Predictions of a model fitted to DFT for real and hypothetical materials (not simulated directly):

formula	space group	functional	C$_{44}$ [GPa]
orthorhombic nickel cobalt sulfide (NiCo$_{2}$S$_{3}$)	Cmcm	ML-r2SCAN	26
rhombohedral Co$_{3}$O$_{3}$(AsO$_{4}$)	R3m	ML-r²SCAN+U	60